Properties predicted by machine learning (not simulated directly):

Within ML-r2SCAN+rVV10, amorphous (Ga₂O₃)₀.₃₇(ZnO)₀.₆₃ (remark: a learned potential made the glass) is found to have a modulus of elasticity of 98 GPa.
Within ML-r2SCAN+rVV10, monolayer WS2 on NbS2 is found to have a work per unit area to rigidly separate the interface of 0.32 J/m^2.
amorphous Si₀.₈₁Al₀.₁₉O₀.₇₈N₀.₇₅ was studied in ML-r2SCAN+rVV10 (remark: a learned potential made the glass), where its formation energy per atom (E_form) equals -1.98 eV atom⁻¹.
Within ML-r2SCAN+rVV10, monoclinic TaMn₄OS₂ (space group P2/m) is found to have a predicted E_g of 0.00 eV.